Surrogate-model predictions for known or invented materials:

* Tm2FeSi2 [C2/m]: ML-r2SCAN free-carrier plasma frequency 1.4 eV
* amorphous Hf95Au5 oxide: ML-r²SCAN+rVV10 (remark: a learned potential made the glass) energy of formation ΔE<sub>f</sub> -3.6 eV atom⁻¹
* MnS2 [P-3m1]: ML-PBEsol + spin-orbit coupling electrical resistivity at 300 K 71 μΩ·cm
* YBa<sub>2</sub>SbO<sub>6</sub> (14-50) [R-3], from the bulk band edges: ML-HSE06 valence band maximum below the vacuum level 6.7 eV
* HoN [Fm-3m], (100) surface: ML-r2SCAN (remark: 4f levels left out) valence band maximum below the vacuum level 3.3 eV
* CaTe (calcium telluride) [Fm-3m], (1 1 0) slab, from the bulk band edges: ML-r²SCAN+rVV10 valence band maximum below the vacuum level 4.9 eV
* In0.0625Al0.75Ga0.1875Sb/InAs0.9375P0.0625 on InAs(001): ML-HSE06 + spin-orbit coupling (remark: this method failed a lab check) conduction band offset ΔE<sub>c</sub> (positive if lower in In<sub>0.0625</sub>Al<sub>0.75</sub>Ga<sub>0.1875</sub>Sb) -1.3 eV
* HfSiO<sub>4</sub> with a crystalline IrMo metal gate, interfacial oxygen 4.5 nm⁻²: ML-r2SCAN (remark: a learned potential made the glass; this method failed a lab check) Φ<sub>m</sub>,eff 5.2 eV
* PbIn<sub>4</sub>Se<sub>8</sub> [R3m]: ML-HSE06 with spin-orbit coupling where it matters, over all directions m<sub>e</sub>* 0.14 m0
* WO<sub>2</sub>Cl<sub>2</sub> (tungsten dichloride dioxide) [Pmc2<sub>1</sub>], polonium dopant on a chlorine site (Po<sub>Cl</sub>): ML-DD-RSH-CAM (remark: further charges may be stable) donor level (+/0) above E<sub>v</sub> 3.3 eV
* Ru<sub>2</sub>TaZr [P4/mmm]: ML-HSEsol predicted bandgap 0.0 eV
* amorphous Ga<sub>0.11</sub>Si<sub>0.29</sub>Te<sub>0.6</sub>: an ML model of a learned potential density ρ 4.3 g cm⁻³
* Sn<sub>6</sub>PH<sub>2</sub> [P222<sub>1</sub>]: ML-r2SCAN modulus of elasticity in shear 16 GPa
* amorphous Al<sub>0.63</sub>Zn<sub>0.3</sub>Si<sub>0.07</sub>O<sub>1.39</sub>: ML-r²SCAN+rVV10 (remark: a learned potential made the glass) energy of formation ΔE<sub>f</sub> -2.8 eV atom⁻¹
* Cs3MgSr2Br9 [P-3m1]: ML-r²SCAN+rVV10 m<sub>e</sub>* 0.3 m0
* InS (indium monosulfide) [Pnnm], migration of the sulfur vacancy, ion charge: -2, path: the easiest: ML-HSE06 on a learned potential's paths E<sub>m</sub> 0.7 eV
* ThTiO4 [I41/a], (001) surface, from the bulk band edges: ML-r2SCAN valence band maximum below the vacuum level 7.3 eV
* Y2Mg2O5 [R32]: ML-DD-r²SCANH predicted bandgap 6.5 eV
* GaRbC<sub>9</sub>Te<sub>2</sub> (0 0 1) [C2/m]: an ML model of the study of adsorption in HSE06 (starting from r²SCAN's structures) E<sub>ads</sub>(H) from HSE06 0.5 eV
* Cd<sub>4</sub>Mg<sub>4</sub>CaSrTe<sub>10</sub> [P-1]: ML-r²SCAN+rVV10 m<sub>e</sub>* 0.22 m0
* Cs<sub>3</sub>SbO<sub>4</sub> [Cmc2<sub>1</sub>]: ML-r2SCAN ε<sub>∞</sub> (r2SCAN) 2.9
* Ba2SCl2 [P-3m1]: ML-r²SCAN+rVV10 m<sub>e</sub>* 0.7 m0
* amorphous silicon aluminum zirconium oxynitride (Al/(Si+Al+Zr) = 0.3, Zr/(Si+Al+Zr) = 0.15, N/(N+O) = 0.09): ML-r2SCAN (remark: a learned potential made the glass) static dielectric constant 7.2
* Na-doped Pd at 550 K: ML-r2SCAN GB segregation free energy -0.2 eV
* Xe(111) (Fm-3m) covered by Ta<sub>5</sub>B<sub>6</sub>(010) (Cmmm): ML-r²SCAN+rVV10 (remark: this method failed a lab check) separation work 0.2 J m⁻²
* Cs2MgS3 [Cc]: ML-r²SCAN+rVV10 (remark: without LO-TO splitting) highest phonon wavenumber at q = 0 (without LO–TO splitting) 480 cm-1
* HgBaO<sub>2</sub> (10-14) [R-3m]: ML-r²SCAN+rVV10 valence band maximum below the vacuum level 4.6 eV
* Ga<sub>2</sub>AsSb(110)/Yb interface: ML-r2SCAN interface energy E<sub>int</sub> -2.5 J m⁻²
* amorphous Co68Ta32 oxide: ML-r2SCAN (remark: a learned potential made the glass) static dielectric constant 16
* Pd<sub>7</sub>CrZn<sub>4</sub>Hf<sub>8</sub>Cs<sub>7</sub> (0 1 0) [Pmc2<sub>1</sub>]: ML-r2SCAN surface energy γ 0.1 J m⁻²
* Co(0001) on WSi2(101) (molybdenum disilicide structure): ML-r²SCAN+rVV10 (remark: this method failed a lab check) ideal work of separation (W<sub>sep</sub>) 4.0 J m⁻²
* amorphous Al<sub>0.58</sub>Mg<sub>0.21</sub>Zr<sub>0.13</sub>Ti<sub>0.08</sub>O<sub>1.5</sub>: ML-r2SCAN (remark: a learned potential made the glass) static dielectric constant 12